Output of a DFT surrogate for materials that may not exist (not first-principles results).

When LaBe<sub>2</sub>B<sub>3</sub>O<sub>8</sub> in P1 (at 300 K) is calculated with ML-DFT-r2SCAN, the κ<sub>L</sub> (isotopically pure) is 9.0 W/m-K.
We ran ML-DFT-r2SCAN on ScNiAs in F-43m (temperature: 300) and found that its direction-averaged phonon thermal conductivity of the isotopically pure crystal at room temperature from the Boltzmann transport equation with r2SCAN is 15.5 W/m-K.
We ran ML-DFT-r2SCAN on Sr2GdCu2TaO8 in P4/mbm (at 300 K) and found that its κ<sub>L</sub> (isotopically pure) is 3.5 W/m-K.
We ran ML-DFT-r2SCAN on SrLa<sub>2</sub>Ta<sub>2</sub>O<sub>3</sub>N<sub>4</sub> in Cmc2<sub>1</sub> and found that its direction-averaged phonon thermal conductivity of the isotopically pure crystal at room temperature from the Boltzmann transport equation with r2SCAN is 3.4 W/m-K.
When ZnGa2SiAsSe5 in P-3m1 (at 300 K) is calculated with ML-r2SCAN+rVV10, the κ<sub>L</sub> (isotopically pure) is 5.4 W/m-K.
When MnZn2Ga6Sn3P12 in I-42m (temperature: 300) is calculated with ML-r2SCAN+rVV10, the direction-averaged phonon thermal conductivity of the isotopically pure crystal at room temperature from the Boltzmann transport equation with r2SCAN is 41 W/m-K.
When CuSO4 in C2/m (at 300 K) is calculated with ML-r2SCAN+U, the κ<sub>L</sub> (isotopically pure) is 2.73 W/m-K.
We ran ML-r2SCAN+U on NbSi8O18 in P1 (at 300 K) and found that its κ<sub>L</sub> (isotopically pure) is 2.74 W/m-K.
When Nb<sub>2</sub>Co<sub>2</sub>GaBi in I-42d (temperature: 300) is calculated with ML-DFT-r2SCAN, the direction-averaged phonon thermal conductivity of the isotopically pure crystal at room temperature from the Boltzmann transport equation with r2SCAN is 13.2 W/m-K.
We ran ML-r2SCAN+U on NiTiF6 in R-3 (at 300 K) and found that its κ<sub>L</sub> (isotopically pure) is 6.0 W/m-K.
When Ra<sub>3</sub>SbBO<sub>3</sub> in P6<sub>3</sub>/mmc is calculated with ML-r2SCAN+rVV10, the direction-averaged phonon thermal conductivity of the isotopically pure crystal at room temperature from the Boltzmann transport equation with r2SCAN is 1.86 W/m-K.
We ran ML-r2SCAN+rVV10 on ScBr<sub>2</sub>Cl in C2/m and found that its direction-averaged phonon thermal conductivity of the isotopically pure crystal at room temperature from the Boltzmann transport equation with r2SCAN is 2.01 W/m-K.
We ran ML-DFT-r2SCAN on La<sub>3</sub>PO<sub>3</sub> in C2/m (at 300 K) and found that its κ<sub>L</sub> (isotopically pure) is 2.67 W/m-K.
When Rb8V4Sn3O6F12 in Pna21 (temperature: 300) is calculated with ML-r2SCAN+rVV10, the direction-averaged phonon thermal conductivity of the isotopically pure crystal at room temperature from the Boltzmann transport equation with r2SCAN is 0.72 W/m-K.
When MgTi<sub>2</sub>Al<sub>2</sub>O<sub>8</sub> in C2 (temperature: 300) is calculated with ML-DFT-r2SCAN, the direction-averaged phonon thermal conductivity of the isotopically pure crystal at room temperature from the Boltzmann transport equation with r2SCAN is 10.7 W/m-K.
We ran ML-DFT-r2SCAN on K<sub>3</sub>In<sub>2</sub>GaP<sub>4</sub> in P2<sub>1</sub>/c (temperature: 300) and found that its direction-averaged phonon thermal conductivity of the isotopically pure crystal at room temperature from the Boltzmann transport equation with r2SCAN is 1.17 W/m-K.
We ran ML-DFT-r2SCAN on ordered Hf<sub>0.5</sub>Zr<sub>0.5</sub>O<sub>2</sub> in P2<sub>1</sub>2<sub>1</sub>2 (at 300 K) and found that its κ<sub>L</sub> (isotopically pure) is 8.7 W/m-K.
When SrNa<sub>2</sub>Cl<sub>8</sub> in C2 (at 300 K) is calculated with ML-r2SCAN+U, the κ<sub>L</sub> (isotopically pure) is 0.52 W/m-K.
When RaGdCuS<sub>3</sub> in Cmcm is calculated with ML-r2SCAN+rVV10, the direction-averaged phonon thermal conductivity of the isotopically pure crystal at room temperature from the Boltzmann transport equation with r2SCAN is 2.53 W/m-K.
When Sr<sub>4</sub>GeI<sub>4</sub> in P4/mbm (at 300 K) is calculated with ML-r2SCAN+rVV10, the κ<sub>L</sub> (isotopically pure) is 1.10 W/m-K.
We ran ML-DFT-r2SCAN on ZnInAlGeN<sub>4</sub> in I-4 (temperature: 300) and found that its direction-averaged phonon thermal conductivity of the isotopically pure crystal at room temperature from the Boltzmann transport equation with r2SCAN is 52 W/m-K.
When Ga<sub>4</sub>C<sub>3</sub> in R-3m is calculated with ML-r2SCAN+rVV10, the direction-averaged phonon thermal conductivity of the isotopically pure crystal at room temperature from the Boltzmann transport equation with r2SCAN is 15.3 W/m-K.
We ran ML-r2SCAN+U on BaMo<sub>2</sub>O<sub>2</sub>(As<sub>2</sub>O<sub>7</sub>)<sub>2</sub> in P2<sub>1</sub>/c (at 300 K) and found that its κ<sub>L</sub> (isotopically pure) is 1.29 W/m-K.
When MgTiTeO<sub>6</sub> in P312 (temperature: 300) is calculated with ML-DFT-r2SCAN, the direction-averaged phonon thermal conductivity of the isotopically pure crystal at room temperature from the Boltzmann transport equation with r2SCAN is 6.8 W/m-K.
When Rb<sub>2</sub>CdGeSe<sub>4</sub> in I-42m is calculated with ML-r2SCAN+rVV10, the direction-averaged phonon thermal conductivity of the isotopically pure crystal at room temperature from the Boltzmann transport equation with r2SCAN is 1.31 W/m-K.
When Cu<sub>2</sub>PbO<sub>2</sub> in C2 (at 300 K) is calculated with ML-DFT-r2SCAN, the κ<sub>L</sub> (isotopically pure) is 2.15 W/m-K.
We ran ML-r2SCAN+rVV10 on Fr<sub>4</sub>HgSb<sub>2</sub> in R-3m (temperature: 300) and found that its direction-averaged phonon thermal conductivity of the isotopically pure crystal at room temperature from the Boltzmann transport equation with r2SCAN is 0.46 W/m-K.
We ran ML-r2SCAN+U on CrW(AsO4)2 in P21/m (at 300 K) and found that its κ<sub>L</sub> (isotopically pure) is 4.6 W/m-K.
We ran ML-DFT-r2SCAN on GaSi<sub>4</sub>Ge<sub>2</sub>Sb<sub>4</sub>As<sub>9</sub> in Pna2<sub>1</sub> and found that its direction-averaged phonon thermal conductivity of the isotopically pure crystal at room temperature from the Boltzmann transport equation with r2SCAN is 8.9 W/m-K.
When Mg<sub>3</sub>BeZn<sub>3</sub>TeS<sub>6</sub> in C2 is calculated with ML-r2SCAN+rVV10, the direction-averaged phonon thermal conductivity of the isotopically pure crystal at room temperature from the Boltzmann transport equation with r2SCAN is 10.2 W/m-K.
We ran ML-DFT-r2SCAN on Ra2Gd(CO3)2F3 in Pbcn (at 300 K) and found that its κ<sub>L</sub> (isotopically pure) is 1.31 W/m-K.
When NdZnAsO in R-3m is calculated with ML-DFT-r2SCAN, the direction-averaged phonon thermal conductivity of the isotopically pure crystal at room temperature from the Boltzmann transport equation with r2SCAN is 6.9 W/m-K.